Ge3W3Al2 in R32 was studied in ML-r2SCAN, where its density equals 11.3 g/cm^3.